Formula	Functional	Remark	Result
glassy Si₀.₃₉Al₀.₃₃Y₀.₂₈OxNy (N/(N+O) = 0.15)	ML-HSE06	a learned potential made the glass	predicted gap with tail states 4.69 eV
glassy La₀.₆₈Si₀.₃₂OxNy (N/(N+O) = 0.37)	ML-HSE06	a learned potential made the glass	predicted gap with tail states 3.64 eV
amorphous Sb52Mn24Y24 oxide	ML-r2SCAN	a learned potential made the glass	predicted gap with tail states 2.65 eV
glassy As₀.₃Te₀.₇	ML-r2SCAN+D3	a learned potential made the glass	predicted gap without tail states 0.93 eV